Estimates from a network trained on simulations (not calculations)

When PbUBr6 in C2/c is calculated with ML-HSE06, the estimated band gap is 2.88 eV.
When AlB₃Ru₁₀(111) surface in Fm3̄m is calculated with ML-r2SCAN, the surface energy is 2.39 J/m2.
When Ba(110)/Ca-terminated orthorhombic perovskite-type CaZrO₃(010) is calculated with ML-r²SCAN+rVV10 with HSE06 band edges, the electron barrier is 0.79 eV.
We ran ML-HSE06 with spin–orbit coupling on the Si₀.₄₃₇₅Ge₀.₅₃₁₂₅Sn₀.₀₃₁₂₅/SiGe (Ge fraction 0.84375) heterojunction, (001) orientation, at the in-plane lattice constant of GaAs (remark: this method failed a lab check) and found that its electron barrier from the first layer into the second is 0.20 eV.
We ran ML-HSE06 with spin–orbit coupling on In0.5625Ga0.4375As/AlAs0.8125Sb0.1875 on Hg0.5Mg0.5Se(110) (remark: this method failed a lab check) and found that its electron barrier from the first layer into the second is 0.91 eV.
We ran ML-r2SCAN on Ca₅Ge₈O₂₁(100) surface in C2/c and found that its ionization energy is 6.51 eV.
When AlAu₄Pd₅(131) surface in Cmmm is calculated with ML-r2SCAN, the work function is 5.07 eV.
When Fe(110)/ruthenium diboride-type OsB₂(110) is calculated with ML-r²SCAN+rVV10 (remark: this method failed a lab check), the work of separation is 4.65 J/m².
When the β-(Al₀.₂₅Ga₀.₇₅)₂O₃/β-Al₀.₅In₀.₂₅Ga₁.₂₅O₃ heterojunction, (2̄01) orientation, at the in-plane lattice constant of β-Al₀.₇₅Ga₁.₂₅O₃ is calculated with an ML model of a dielectric-dependent hybrid with spin–orbit coupling (remark: this method failed a lab check), the hole barrier from the first layer into the second is -0.24 eV.
We ran ML-r2SCAN on HfHo₂(0001) surface in R3̄m and found that its surface energy is 1.18 J/m2.
We ran ML-r2SCAN on Y3Pt2Ge3 in Cmcm and found that its plasma frequency is 2.76 eV.
We ran ML-r²SCAN+rVV10 on Pm-3m TbHg(110) on R-3m LaSb5O12(10-14) (remark: this method failed a lab check) and found that its work of separation is 3.51 J/m².
We ran ML-r2SCAN on the a-Al₂O₃–Os₃Pt interface (remark: a learned potential made the glass; this method failed a lab check) and found that its effective work function is 4.88 eV.
When Si₀.₉₅Zr₀.₀₅O₀.₄₇₈N₁.₀₁₅ glass is calculated with ML-r²SCAN+rVV10 (remark: a learned potential made the glass), the formation energy is -1.62 eV/atom.
We ran ML-r2SCAN on Ge solute in W at 900 K and found that its free energy of segregation to grain boundaries is -1.47 eV.
We ran ML-r2SCAN on the a-HfSiO₄–Pt₃Ta interface (remark: a learned potential made the glass) and found that its unrelaxed work of separation is 1.09 J/m².